These calculated values have been blurred a little, so none is exact

According to approximate HSE06, a S_O substitution beside P replacing a Si atom in alpha-quartz SiO2 has a binding energy (positive if they attract) (P_Si(-1) + S_O(0) → P_Si–S_O(-1)) of 1.32 eV.

According to approximate r2SCAN, the +2 state of Hf_int in SnO in P4/nmm (tetragonal) (remark: r2SCAN's barrier changed by +0.37 eV from the smaller supercell to the larger, so it may not be converged in the cell's size; In r2SCAN a form with the displaced host atom further from the guest, or the host further rearranged, lies up to 0.5 eV below the lowest compact form) has a kinetic barrier to long-range diffusion (within the (0 0 1) plane) of 2.13 eV.

According to approximate r2SCAN, interstitial Ge, q = +4 in Y2O3 in Ia-3 (bixbyite) has a migration barrier (in all three dimensions) of 1.9 eV.

At the approximate HSE06 level, In at a site normally held by Ga directly beside Li substituting for Ga in wurtzite GaN in P63mc shows a reaction energy gain for In_Ga(0) + Li_Ga(+1) → In_Ga–Li_Ga(+1) of 0.07 eV.

According to approximate HSE06, P substituting for Si paired with a V_N vacancy in β-Si3N4 (remark: P_Si–v_N can rearrange into a lower defect) has a thermodynamic charge transition level (+2/0) from the valence band of 1.35 eV.

At the approximate HSE06 level, the S_O-W_Hf pair in monoclinic HfO2 in P21/c (remark: a level of S_O–W_Hf may be missing) shows a +1/0 ionization level above the VBM of 3.15 eV.

At the approximate r2SCAN level, K_i carrying total charge +1 in orthorhombic YF3 shows a diffusion barrier (along [0 1 0]) of 0.54 eV.

According to approximate HSE06, the Na_Zn-Si_Zn pair in wurtzite ZnO in P63mc (remark: a level of Na_Zn may be missing) has a complex binding energy for total charge +1 of 1.51 eV.